Machine-learning estimates for materials that may not exist (not simulated directly):

Compound; Functional; Remark; Density ρ [g/cc]
amorphous Si90Mg10 oxynitride with 72% N; ML-r2SCAN+rVV10; a learned potential made the glass; 2.9
amorphous Sb85Hf15 oxide; ML-r2SCAN+rVV10; a learned potential made the glass; 6.2
glassy Al52Fe19B18La11; ML-DFT (r2SCAN); a learned potential made the glass; 4.4
amorphous Y47Si47Zr6 oxide; ML-r2SCAN+rVV10; a learned potential made the glass; 4.0
P50Sb26Mg16Se8 glass; ML-r2SCAN+rVV10; a learned potential made the glass; 4.0
Al2O3-B2O3-SrO-SiO2 glass (molar ratio 28.9:27.3:31.2:12.5); ML-r2SCAN+rVV10; a learned potential made the glass; 3.0
S83P17 glass; ML-r2SCAN+rVV10; a learned potential made the glass; 2.1
glassy Co51Ti49; ML-DFT (r2SCAN); a learned potential made the glass; 6.7
amorphous Al41C36Hf23 oxide; ML-r2SCAN+rVV10; a learned potential made the glass; 4.7
Nb2O5-Lu2O3 glass (molar ratio 63:37); ML-r2SCAN+rVV10; a learned potential made the glass; 6.0
Ta2O5-Ga2O3-TiO2 glass (molar ratio 40.7:22:37.4); ML-r2SCAN+rVV10; a learned potential made the glass; 6.3
amorphous Lu17S54Te29; ML-r2SCAN+rVV10; a learned potential made the glass; 5.0
amorphous Si47In16Hf37; ML-r2SCAN+rVV10; a learned potential made the glass; 9.0
HfO2-B2O3-Y2O3 glass (molar ratio 82.4:10.6:7.1); ML-r2SCAN+rVV10; a learned potential made the glass; 8.0
Te36As23Si21Se20 glass; ML-r2SCAN+rVV10; a learned potential made the glass; 4.4
amorphous Bi84La9Si7 oxynitride with 26% N; ML-r2SCAN+rVV10; a learned potential made the glass; 7.7
TeO2-GeO2-SiO2-ZnO glass (molar ratio 46:33:14:7); ML-r2SCAN+rVV10; a learned potential made the glass; 4.7
Al2O3-Na2O-SiO2-TiO2 glass (molar ratio 43:13.3:21.9:21.9); ML-r2SCAN+rVV10; a learned potential made the glass; 2.9
Cu76N24 glass; ML-DFT (r2SCAN); a learned potential made the glass; 6.6
amorphous Zr79Al11Fe10 oxide; ML-r2SCAN+rVV10; a learned potential made the glass; 5.3
Y2O3-ZrO2-Nb2O5 glass (molar ratio 55.6:41.3:3.2); ML-r2SCAN+rVV10; a learned potential made the glass; 5.2
glassy Ni54Y30W16; ML-DFT (r2SCAN); a learned potential made the glass; 8.6
amorphous In66Zn18Ni16 oxide; ML-r2SCAN+rVV10; a learned potential made the glass; 6.6
AlO0.96N0.36 glass; ML-r2SCAN+rVV10; a learned potential made the glass; 3.1
Se31Te26W22Lu21 glass; ML-r2SCAN+rVV10; a learned potential made the glass; 8.6
Si0.9B0.1O1.78N0.11 glass; ML-r2SCAN+rVV10; a learned potential made the glass; 2.2
Si0.49Mg0.33Ba0.13Zr0.05O0.53N0.67 glass; ML-r2SCAN+rVV10; a learned potential made the glass; 3.6
amorphous Hf69Al19Si12 oxynitride with 50% N; ML-r2SCAN+rVV10; a learned potential made the glass; 8.3
Ga2O3-Al2O3 glass (molar ratio 71:29); ML-r2SCAN+rVV10; a learned potential made the glass; 4.7
B2O3-TiO2-MgO glass (molar ratio 48.1:45.9:5.9); ML-r2SCAN+rVV10; a learned potential made the glass; 2.6
SiO2-Y2O3-SrO glass (molar ratio 80.4:8.7:10.9); ML-r2SCAN+rVV10; a learned potential made the glass; 3.0
amorphous Sn72Te20In8 oxide; ML-r2SCAN+rVV10; a learned potential made the glass; 6.3